Rough figures, taken from calculations and perturbed at random

Compound & Space group & Case & Theory & Migration barrier (along [1 0 0]) [eV] \\
\hline
HfO2 & Pca21 & interstitial boron diffusion, polar orthorhombic, charge -1 & approximate HSE06 & 1.07 \\